Estimates for ideal, clean interfaces

* Fm-3m holmium arsenide (100)/P63/mmc rhenium(0001) interface: ML-estimated r2SCAN+rVV10 work of separation 2.5 J/m²
* Imm2 copper germanium telluride (101)/P63/mmc strontium(0001) interface: ML-estimated r2SCAN+rVV10 work of separation 1.61 J/m²
* Fm-3m ZrN(100) on P63/mmc MoS2(0001): ML-estimated r2SCAN+rVV10 (remark: this method failed a lab check: work of separation) work of separation 1.11 J/m²
* Im-3m vanadium(111)/Fd-3m LuRh2(110) interface: ML-estimated r2SCAN+rVV10 work of separation 5.24 J/m²
* P-62m Pd2Ge(10-10) on F-43m InSb(110): ML-estimated r2SCAN+rVV10 (remark: this method failed a lab check: work of separation) work of separation 1.61 J/m²
* P213 CoSi(100) on Cmcm LaRh(010): ML-estimated r2SCAN+rVV10 work of separation 2.54 J/m²
* Cmcm barium zinc oxysulfide (110)/R-3m thorium(IV) nitride (0001) interface: ML-estimated r2SCAN+rVV10 work of separation 1.66 J/m²
* Fd-3m ScNi2(111)/R-3m diyttrium carbide (0001) interface: ML-estimated r2SCAN+rVV10 work of separation 3.24 J/m²